1. Mg3In2S6 (R3): ML-r2SCAN+rVV10 and r2SCAN hole polaron binding 101 meV